Output of a DFT surrogate for known or invented materials (not simulated directly):

Q: What does ML-r2SCAN with HSE06 band edges give for Hf incorporated on the Mg sublattice (HfMg) in ordered MgSn<sub>0.5</sub>Ge<sub>0.5</sub>P<sub>2</sub> (I-4, No. 82) (in the growth limit that most favours this defect) (remark: further charges may be stable)?
A: The formation energy with the Fermi level at midgap is 2.4 eV.

Task: estimate the ML model of the study of a defect (r2SCAN, against HSE06's band edges) result for Mn incorporated on the Ge sublattice (MnGe) in ZnAl<sub>2</sub>GeN<sub>4</sub> (I-42m, No. 121) (remark: further charges may be stable).
Answer: defect formation enthalpy at mid-gap E<sub>F</sub> under the growth conditions most favourable to the defect 1.7 eV

Q: What does ML-r2SCAN with HSE06 band edges give for O incorporated on the Te sublattice (OTe) in BeTe (P6<sub>3</sub>mc, No. 186) (in the growth limit that most favours this defect) (remark: further charges may be stable)?
A: The formation energy with the Fermi level at midgap is 3.0 eV.

Q: What does an ML model of the study of a defect (r2SCAN+rVV10, against HSE06's band edges) give for interstitial I (I<sub>i</sub>) in C<sub>3</sub>H<sub>5</sub>N<sub>13</sub>O<sub>2</sub> (C2/c, No. 15) (remark: further charges may be stable)?
A: The defect formation enthalpy at mid-gap E<sub>F</sub> under the growth conditions most favourable to the defect is 3.5 eV.

Q: What does an ML model of the study of a defect (r2SCAN+rVV10, against HSE06's band edges) give for interstitial H in Bi2Te2Se (R-3m) (remark: further charges may be stable)?
A: The defect formation enthalpy at mid-gap E<sub>F</sub> under the growth conditions most favourable to the defect is 1.5 eV.

Q: What does ML-r2SCAN+rVV10 with HSE06 band edges give for F on O's site in Tl2TeO3 (P21/c) (in the growth that favours it most) (remark: further charges may be stable)?
A: The formation energy with the Fermi level at midgap is 0.3 eV.

Q: What does ML-r2SCAN with HSE06 band edges give for Nb incorporated on the Sn sublattice (NbSn) in ordered CaSnAs<sub>0.5</sub>P<sub>1.5</sub> (C2, No. 5) (in the growth limit that most favours this defect) (remark: further charges may be stable)?
A: The formation energy with the Fermi level at midgap is 2.4 eV.

Q: What does an ML model of the study of a defect (r2SCAN, against HSE06's band edges) give for interstitial Li in PbZrO3 (Pbam) (remark: further charges may be stable)?
A: The defect formation enthalpy at mid-gap E<sub>F</sub> under the growth conditions most favourable to the defect is 0.7 eV.

Task: estimate the ML-r2SCAN with HSE06 band edges result for S on Na's site in Na2SrGeS4 (I-42m) (in the growth that favours it most) (remark: further charges may be stable).
Answer: formation energy with the Fermi level at midgap 1.2 eV

Task: estimate the ML-r2SCAN+rVV10 with HSE06 band edges result for Br incorporated on the Se sublattice (BrSe) in ordered GeSe<sub>0.875</sub>S<sub>0.125</sub> (P-1, No. 2) (in the growth limit that most favours this defect) (remark: further charges may be stable).
Answer: formation energy with the Fermi level at midgap 0.9 eV

Q: What does an ML model of the study of a defect (r2SCAN, against HSE06's band edges, with one trapped carrier's self-interaction removed) give for Se incorporated on the As sublattice (SeAs) in BaSn(AsO<sub>4</sub>)<sub>2</sub> (C2/m, No. 12) (remark: further charges may be stable)?
A: The defect formation enthalpy at mid-gap E<sub>F</sub> under the growth conditions most favourable to the defect is 0.4 eV.

Q: What does ML-r2SCAN+rVV10 with HSE06 band edges give for P on Ge's site in Cu2CdGeTe4 (I-42m) (in the growth that favours it most) (remark: further charges may be stable)?
A: The formation energy with the Fermi level at midgap is 1.4 eV.

Task: estimate the ML model of the study of a defect (r2SCAN+rVV10, against HSE06's band edges) result for Si incorporated on the Se sublattice (SiSe) in ordered MgTe<sub>0.5</sub>Se<sub>0.5</sub> (R3m, No. 160) (remark: further charges may be stable).
Answer: defect formation enthalpy at mid-gap E<sub>F</sub> under the growth conditions most favourable to the defect 2.7 eV

Q: What does ML-r2SCAN with HSE06 band edges give for Sb incorporated on the As sublattice (SbAs) in BeSiAsP (I2<sub>1</sub>2<sub>1</sub>2<sub>1</sub>, No. 24) (in the growth limit that most favours this defect) (remark: further charges may be stable)?
A: The formation energy with the Fermi level at midgap is 0.5 eV.

Task: estimate the ML-r2SCAN with HSE06 band edges result for Ga incorporated on the Si sublattice (GaSi) in KBaYSi<sub>2</sub>O<sub>7</sub> (P2<sub>1</sub>/c, No. 14) (in the growth limit that most favours this defect) (remark: further charges may be stable).
Answer: formation energy with the Fermi level at midgap 0.0 eV

Task: estimate the ML-r2SCAN+rVV10 with HSE06 band edges result for Te on Ag's site in SrLaAgTe3 (P-1) (in the growth that favours it most) (remark: further charges may be stable).
Answer: formation energy with the Fermi level at midgap 1.7 eV

Q: What does ML-r2SCAN with HSE06 band edges give for Br incorporated on the O sublattice (BrO) in CaNd<sub>2</sub>O<sub>4</sub> (Cmcm, No. 63) (in the growth limit that most favours this defect) (remark: further charges may be stable)?
A: The formation energy with the Fermi level at midgap is 0.0 eV.

Q: What does ML-r2SCAN with HSE06 band edges give for Mg on Al's site in Al2Si2O7 (C2/c) (in the growth that favours it most) (remark: further charges may be stable)?
A: The formation energy with the Fermi level at midgap is 0.0 eV.

Task: estimate the ML-r2SCAN with HSE06 band edges result for interstitial Nb in NaNbO3 (R3c) (in the growth that favours it most) (remark: further charges may be stable).
Answer: formation energy with the Fermi level at midgap -2.7 eV

Q: What does ML-r2SCAN+rVV10 with HSE06 band edges give for a Bi-on-Sr antisite (BiSr) in Sr<sub>9</sub>Bi<sub>2</sub>Te<sub>6</sub> (P2<sub>1</sub>/c, No. 14) (in the growth limit that most favours this defect) (remark: further charges may be stable)?
A: The formation energy with the Fermi level at midgap is 1.8 eV.

Task: estimate the ML-r2SCAN with HSE06 band edges result for a Ca vacancy (VCa) in LiCa<sub>2</sub>Si<sub>3</sub>O<sub>8</sub>(OH) (P-1, No. 2) (in the growth limit that most favours this defect) (remark: further charges may be stable).
Answer: formation energy with the Fermi level at midgap 1.3 eV

Q: What does ML-r2SCAN+rVV10 with HSE06 band edges give for P incorporated on the S sublattice (PS) in WS<sub>2</sub> (P6<sub>3</sub>/mmc, No. 194) (in the growth limit that most favours this defect) (remark: further charges may be stable)?
A: The formation energy with the Fermi level at midgap is 0.5 eV.

Task: estimate the ML-r2SCAN with HSE06 band edges result for F on O's site in BaZn2(PO4)2 (P21/c) (in the growth that favours it most) (remark: further charges may be stable).
Answer: formation energy with the Fermi level at midgap 0.8 eV

Q: What does ML-r2SCAN+rVV10 with HSE06 band edges give for interstitial P (P<sub>i</sub>) in ordered Cd<sub>0.5</sub>Zn<sub>0.5</sub>Se (Cm, No. 8) (in the growth limit that most favours this defect) (remark: further charges may be stable)?
A: The formation energy with the Fermi level at midgap is 2.5 eV.

Q: What does ML-r2SCAN with HSE06 band edges give for a Be-on-Zn antisite (BeZn) in ordered BeZn<sub>1.5</sub>Hg<sub>0.5</sub>S<sub>3</sub> (P321, No. 150) (in the growth limit that most favours this defect) (remark: further charges may be stable)?
A: The formation energy with the Fermi level at midgap is 0.0 eV.

Task: estimate the ML-r2SCAN with HSE06 band edges result for interstitial H in Ba2ZnGe2O7 (P-421m) (in the growth that favours it most) (remark: further charges may be stable).
Answer: formation energy with the Fermi level at midgap 0.6 eV

Q: What does ML-r2SCAN with HSE06 band edges give for the C self-interstitial (C<sub>i</sub>) in C<sub>16</sub>H<sub>10</sub>N<sub>2</sub>O<sub>3</sub> (P-1, No. 2) (in the growth limit that most favours this defect) (remark: further charges may be stable)?
A: The formation energy with the Fermi level at midgap is 2.5 eV.

Q: What does ML-r2SCAN with HSE06 band edges give for the O self-interstitial (O<sub>i</sub>) in Ta<sub>12</sub>WO<sub>33</sub> (C2, No. 5) (in the growth limit that most favours this defect) (remark: further charges may be stable)?
A: The formation energy with the Fermi level at midgap is 1.7 eV.

Task: estimate the ML model of the study of a defect (r2SCAN, against HSE06's band edges) result for interstitial Cu (Cu<sub>i</sub>) in Sr<sub>2</sub>GeO<sub>4</sub> (Pna2<sub>1</sub>, No. 33) (remark: further charges may be stable).
Answer: defect formation enthalpy at mid-gap E<sub>F</sub> under the growth conditions most favourable to the defect 1.8 eV

Task: estimate the ML-r2SCAN with HSE06 band edges result for Ir incorporated on the Sc sublattice (IrSc) in SrSc<sub>2</sub>O<sub>4</sub> (Cmcm, No. 63) (in the growth limit that most favours this defect) (remark: further charges may be stable).
Answer: formation energy with the Fermi level at midgap 0.9 eV

Task: estimate the ML model of the study of a defect (r2SCAN, against HSE06's band edges) result for interstitial Li (Li<sub>i</sub>) in Ga<sub>4</sub>TiO<sub>8</sub> (C2/m, No. 12) (remark: further charges may be stable).
Answer: defect formation enthalpy at mid-gap E<sub>F</sub> under the growth conditions most favourable to the defect -1.0 eV

Q: What does ML-r2SCAN with HSE06 band edges give for La incorporated on the Rb sublattice (LaRb) in RbScO<sub>2</sub> (R-3m, No. 166) (in the growth limit that most favours this defect) (remark: further charges may be stable)?
A: The formation energy with the Fermi level at midgap is -0.1 eV.